Estimated by a model fitted to DFT

At the ML-r2SCAN+rVV10 level, Cmcm TaB(001) on P63/mmc Zr3Al3C5(0001) shows a work of separation of 3.3 J/m². According to ML-r2SCAN+rVV10, Au(001) on WSi2(101) (molybdenum disilicide structure) (remark: this method has passed no lab check, and failed one on pairs that react) has a work of separation of 2.8 J/m².